These calculated values have been blurred a little, so none is exact.

In this work, the VBO (CsF relative to La2Hf2O7) for the CsF (110)/La2Hf2O7 (110) heterojunction at the approximate r2SCAN+rVV10 with HSE06 band edges level is -1.55 eV.
Turning to the NdAlO3 (11-20)/polar orthorhombic ZrO2 (110) heterojunction (remark: 4f levels left out), the approximate r2SCAN+rVV10 with HSE06 band edges VBO (NdAlO3 relative to ZrO2) amounts to 0.7 eV.
Using approximate r2SCAN+rVV10 with HSE06 band edges, we find that the VBO (BiGaO3 relative to BaSiN2) for the BiGaO3 (001)/BaSiN2 (010) heterojunction is -2.63 eV.
Within approximate r2SCAN+rVV10 with HSE06 band edges, the VBO (YScO3 relative to Si3N4) for the YScO3 (001)/hexagonal Si3N4 (10-10) heterojunction comes to about -2.05 eV.
With the approximate r2SCAN+rVV10 with HSE06 band edges functional, the VBO (Ba2SnO4 relative to InP) for the Ba2SnO4 (001)/InP (100) heterojunction works out to about -2.3 eV.
For a system consisting of the Cu2CdSiSe4 (110)/InGaN2 (110) [wurtzite (10-10)] heterojunction, the approximate r2SCAN+rVV10 with HSE06 band edges VBO (Cu2CdSiSe4 relative to InGaN2) is about 0.16 eV.
The value we adopt for the approximate r2SCAN+rVV10 with HSE06 band edges VBO (TiCoSb relative to CuGaSe2) of the TiCoSb (110)/CuGaSe2 (101) heterojunction is 0.1 eV.
For a system consisting of Pbca ZnSb(100) on Pnma Sb2S3(101), the approximate r2SCAN+rVV10 with HSE06 band edges VBO (ZnSb relative to Sb2S3) is 1.36 eV.
Method: approximate r2SCAN+rVV10 with HSE06 band edges; property: VBO (Ba2HfS4 relative to CsHgF3); structure: the Ba2HfS4 (001)/CsHgF3 (100) heterojunction; value: 1.1 eV.
[approximate r2SCAN+rVV10 with HSE06 band edges] The VBO (BaTe2 relative to ZnSe) for I4/mcm BaTe2(112) on F-43m ZnSe(110) is about 1.5 eV.
Q: What is the approximate r2SCAN+rVV10 with HSE06 band edges VBO (NaLuS2 relative to In2S3) for the NaLuS2 (10-14)/In2S3 (001) heterojunction? A: 0.29 eV.
Within approximate r2SCAN+rVV10 with HSE06 band edges, the VBO (ZrO2 relative to Si) for the t-ZrO2 (100)/Si (100) heterojunction comes to -4.07 eV.
